A fitted model's guesses for materials that may not exist

ML-r²SCAN predicts that a-(ZrO2)0.508(HfO2)0.362(Al2O3)0.13 (remark: a learned potential made the glass) has an ε(0) of 19.0.

ML-r²SCAN predicts that a-(ZnO)0.62(SiO2)0.23(WO3)0.15 (remark: a learned potential made the glass) has an ε(0) of 10.2.

ML-r²SCAN predicts that a-(MgO)0.55(SiO2)0.41(GeO2)0.04 (remark: a learned potential made the glass) has an ε(0) of 7.6.

ML-r²SCAN gives amorphous Al67Bi33 oxide (remark: a learned potential made the glass) an ε(0) of 14.0.

ML-r²SCAN gives a-Ge11Se89 (at.%) (remark: a learned potential made the glass) an ε(0) of 8.0.

ML-r²SCAN gives a-(Y2O3)0.61(Ta2O5)0.28(Al2O3)0.11 (remark: a learned potential made the glass) an ε(0) of 18.5.

ML-r²SCAN gives amorphous Zn42Ge31W20As7 oxide (remark: a learned potential made the glass) an ε(0) of 10.1.

ML-r²SCAN gives amorphous In72Sn11Zn9Co8 oxide (remark: a learned potential made the glass) an ε(0) of 15.9.

ML-r²SCAN gives amorphous B41Na31Si17Ge11 oxide (remark: a learned potential made the glass) an ε(0) of 5.43.

ML-r²SCAN gives a-(La2O3)0.342(B2O3)0.279(P2O5)0.18(SiO2)0.198 (remark: a learned potential made the glass) an ε(0) of 11.2.

ML-r²SCAN gives a-In57B9N16H18 (at.%, density 1.971 g/cm³) (remark: a learned potential made the glass) an ε(0) of 19.6.

ML-r²SCAN gives a-(Ga2O3)0.361(ZrO2)0.327(SiO2)0.313 (remark: a learned potential made the glass) an ε(0) of 11.3.

ML-r²SCAN gives a-(SiO2)0.718(B2O3)0.237(Li2O)0.045 (remark: a learned potential made the glass) an ε(0) of 3.95.

ML-r²SCAN gives amorphous Si31La27B21In21 oxide (remark: a learned potential made the glass) an ε(0) of 11.9.

ML-r²SCAN predicts that a-(La2O3)0.869(HfO2)0.131 (remark: a learned potential made the glass) has an ε(0) of 26.6.

ML-r²SCAN predicts that a-Al24Hf19Sb30Te27 (at.%) (remark: a learned potential made the glass) has an ε(0) of 20.5.